Neural-network predictions for real and hypothetical materials (not calculations).

Ag2CdSnTe2Se2 (P1), (1-10) surface by ML-r2SCAN meta-GGA -> ionization potential (IP) 5.48 eV
MgHg<sub>4</sub>Se<sub>5</sub> (#82), (110) surface plane by ML-r2SCAN meta-GGA -> surface energy per unit area 0.24 J/m^2
RhPt<sub>3</sub>Si<sub>2</sub> (#123) by ML-r2SCAN meta-GGA -> estimated band-gap energy 0.00 eV
GaSb/AlAs<sub>1−x</sub>Sb<sub>x</sub> (x = 0.3125) on InAs(001) by ML-HSE06 + spin-orbit coupling (remark: this method failed a lab check) -> valence band offset (first layer relative to the second layer) 0.65 eV
In<sub>0.6875</sub>Al<sub>0.1875</sub>Ga<sub>0.125</sub>As/GaSb on GaSb(001) by ML-HSE06 + spin-orbit coupling (remark: this method failed a lab check) -> valence band offset (first layer relative to the second layer) -0.56 eV
La2Mg12Zn3Ir2 (C2) by ML-r2SCAN meta-GGA -> plasma frequency ω<sub>p</sub> 3.05 eV
Sr4Y2Be3Cu2Ir (R-3m) by ML-r2SCAN meta-GGA -> bulk elastic modulus 28.3 GPa
SrMgO<sub>2</sub> (#152), (21-30) surface plane by ML-r2SCAN meta-GGA -> surface energy per unit area 1.25 J/m^2
Ca<sub>3</sub>SrO<sub>4</sub> (#65) by ML-r2SCAN meta-GGA (remark: without LO-TO splitting) -> top zone-centre optical mode 479 cm-1
Ba2ZnB6N12 (R-3), paired Ba-on-Zn and Zn-on-Ba antisites, charge: 0 by ML-r2SCAN+U -> energy cost of swapping two nearby atoms 4.42 eV
Ge<sub>8</sub>Si<sub>15</sub>CS<sub>48</sub> (#1), (223) surface plane by ML-r2SCAN meta-GGA -> ionization potential (IP) 5.91 eV
PbBi<sub>2</sub>TeSe<sub>3</sub> (#11) by ML-r2SCAN+rVV10 -> bulk elastic modulus 36.1 GPa
CaTa<sub>2</sub>CdGa<sub>2</sub>O<sub>10</sub> (#15) by ML-r2SCAN meta-GGA -> electron effective mass 0.65 m_0
ordered inverse spinel Zn<sub>2</sub>TiO<sub>4</sub>, Al at the Zn position by ML-HSE06 hybrid DFT (remark: further charges may be stable) -> (+/0) defect level above the top of the valence band 3.61 eV
Ca<sub>5</sub>Bi<sub>3</sub>F (#140), Li at the Ca position, at the defect's most favorable μ limit by ML-r2SCAN+rVV10 with HSE06 band edges (remark: further charges may be stable) -> formation energy with the Fermi level at midgap 0.12 eV
Be4TeSe3 (P-43m), Te and Be on each other's sites, charge: 0 by ML-r2SCAN+rVV10 -> energy cost of swapping two nearby atoms 7.24 eV
K2AgVS4 (Fddd) by ML-r2SCAN meta-GGA -> electronic part of the relative permittivity at the r²SCAN level 4.50
HoAgCr<sub>2</sub>O<sub>8</sub> (#119), for T = 300 K by ML-r2SCAN meta-GGA -> κ<sub>lat</sub> without phonon-isotope scattering 2.05 W/m-K
Th2AsS10 (P21212) by ML-r2SCAN+rVV10 -> hole mass 2.99 m_0
SnSeO (P21/c), (001) surface by ML-r2SCAN+rVV10 -> ionization potential (IP) 6.37 eV
SmAgUO<sub>5</sub> (#12) by ML-r2SCAN meta-GGA -> bulk elastic modulus 108 GPa
NaSrBN<sub>2</sub> (#119) by ML-r2SCAN meta-GGA -> formation energy per atom -0.98 eV/atom
MgNiCuSi (#187) by ML-r2SCAN meta-GGA -> estimated band-gap energy 0.00 eV
Ir3Zn5 (Cmmm), (010) surface by ML-r2SCAN meta-GGA -> work function Φ 4.32 eV
LuMgPb (I4/mmm) by ML-r2SCAN meta-GGA -> plasma frequency ω<sub>p</sub> 3.31 eV
RbAgSe<sub>4</sub> (#19), Te at the Se position by ML-DD-RSH-CAM (remark: further charges may be stable) -> acceptor ionization energy (0/-) 1.94 eV
Nb<sub>18.9</sub>Ta<sub>9.7</sub>O<sub>71.4</sub> glass by ML-r2SCAN+rVV10 (remark: a learned potential made the glass) -> formation energy -2.90 eV/atom
In<sub>0.0625</sub>Ga<sub>0.9375</sub>As<sub>0.625</sub>P<sub>0.375</sub>/Si<sub>1−x</sub>Ge<sub>x</sub> (x = 0.75) on AlAs(110) by ML-HSE06 + spin-orbit coupling (remark: this method failed a lab check) -> valence band offset (first layer relative to the second layer) -0.53 eV
Ta (#229), dilute solid solution of magnesium by ML-r2SCAN meta-GGA -> impurity solution energy relative to its pure element 1.17 eV
IrPd<sub>2</sub>Pt<sub>6</sub> (#12) by ML-r2SCAN meta-GGA -> bulk elastic modulus 258 GPa
Er2MgS4 (Fd-3m), Mg vacancy by ML-r2SCAN with HSE06 band edges (remark: further charges may be stable; 4f levels left out) -> acceptor ionization energy (0/-) 0.76 eV
film of tetragonal WSi<sub>2</sub>(110) on cubic CdSe(110) by ML-r2SCAN+rVV10 (remark: this method failed a lab check) -> work of interfacial separation 1.15 J/m^2